Formula & Space group & Case & Method & Remark & Result \\
\hline
Rb3Np2Sc2B3O15 & P1 & - & ML-DFT-r2SCAN & - & formation energy per atom -2.9 eV atom⁻¹ \\
RbBaVF$_6$ & P3m1, trigonal & - & ML-r²SCAN+U & - & formation energy per atom -3.6 eV atom⁻¹ \\
strontium selenide & Fm$\bar{3}$m, cubic & Sr hopping between interstitial positions, ion charge: 2, path: the easiest & ML-HSE06 on a learned potential's paths & - & diffusion barrier 0.9 eV \\
Bi on GaSb(110) & - & - & ML-DFT-r2SCAN & - & interface energy 0.5 J m-2 \\
KTbZnTe$_3$ & Cmcm, orthorhombic & (130) surface plane & ML-r²SCAN+rVV10 & - & E$_{surf}$ 0.4 J m-2 \\
Lu$_5$Si$_3$/Si(110) stack, with segregated Pt & - & - & ML-r²SCAN with HSE06 band edges & this method failed a lab check & Schottky barrier height for electrons 0.4 eV \\
amorphous Ge28Sb8Te64 & - & - & ML-r²SCAN+D3 & a learned potential made the glass & formation energy 0.0 eV atom⁻¹ \\
C12H11BrSe2 & P21 & - & ML-r²SCAN+rVV10 & - & hole mass 6 m_e \\
Ni$_5$La$_3$ & Pmmm, orthorhombic & - & ML-DFT-r2SCAN & - & shear modulus of elasticity 20 GPa \\
PbSiSe$_2$ & Pm, monoclinic & (100) surface plane & ML-r²SCAN+rVV10 & - & E$_{surf}$ 0.3 J m-2 \\
amorphous 73.9ZnO–8.7In$_2$O$_3$–9.8GeO$_2$–7.6SiO$_2$ (mol%) & - & - & ML-r²SCAN+rVV10 & a learned potential made the glass & Young's modulus of elasticity 91 GPa \\
LaNb$_{26}$W$_{27}$ & Cm, monoclinic & - & ML-DFT-r2SCAN & - & formation energy per atom 0.0 eV atom⁻¹ \\
lithium chloride & Fm$\bar{3}$m, cubic & - & ML-DFT-r2SCAN & - & total (electronic + ionic) dielectric constant 13 \\
Mn$_4$Fe$_7$Au$_2$ & P3m1, trigonal & - & ML-DFT-r2SCAN & - & shear modulus of elasticity 52 GPa \\
Pt$_2$SnS$_6$ & C2/m, monoclinic & - & ML-r²SCAN and r²SCAN+rVV10 & - & electronic part of the relative permittivity (ε$_{el}$) 10 \\
ordered Hg$_{0.2}$Zn$_{0.8}$S & I$\bar{4}$m2, tetragonal & - & ML-DFT-r2SCAN & - & isotropic average of the lattice thermal conductivity tensor at 300 K without isotopic disorder (phonon Boltzmann equation, r2SCAN meta-GGA) 4 W/(m K) \\